Read every value below as a machine-learned estimate of what the stated method would give, not as a calculation or measurement. Some random noise has been added.

What does surrogate HSE06 give for the capture energy (drop in energy on adding one neutral interstitial to the neutral cluster) of a complex of one vacancy and two Al on adjoining lattice sites in diamond-cubic Ge after capturing interstitial chromium? 2.7 eV.
In the case of Fe on Si's site next to Sc on Si's site in diamond cubic Si (Fd-3m), the E_b for neutral pair from neutral constituents (positive if bound) from surrogate HSE06 is 1.52 eV.
According to surrogate HSE06, the total neutral-cluster binding energy for a vacancy with two B on neighbouring lattice sites in diamond cubic Si (Fd-3m) equals 1.3 eV.
Density functional theory with surrogate HSE06 puts the total complex binding energy (summed formation energies of the neutral constituents minus that of the neutral cluster) for a cluster of one Sb and two Te substituted next to a vacancy in diamond cubic Si (Fd-3m) at 7.3 eV.
In the case of the silver-boron pair (Ag_Ge–B_Ge) in zinc blende Si0.5Ge0.5 (F-43m, no. 216, chemically ordered alloy), the E_b for neutral defects (positive = bound) from surrogate HSE06 is 0.4 eV.
In the surrogate HSE06 description of the Mn_Si-Mnᵢ complex in diamond cubic Si, the association energy (neutral pair from neutral constituents, energy cost of separating the pair) is about 2.3 eV.
The surrogate HSE06 number for the binding energy for neutral pair from neutral constituents (positive means attraction) of a silver–chromium defect pair (Ag_Ge–Cr_i) in zinc-blende SiGe (ordered alloy) is about 1.4 eV.
The surrogate HSE06 number for the interstitial trapping energy of a vacancy decorated with one S on adjacent substitutional sites in Si after capturing an extra oxygen atom between lattice sites (remark: all defects neutral) is 2.8 eV.
Going by surrogate HSE06, the binding energy Eb (positive if bound) for neutral defects for a pair made of an interstitial Al atom and a substitutional Sc dopant (Alᵢ–Sc_Si) in elemental silicon should be 2.26 eV.
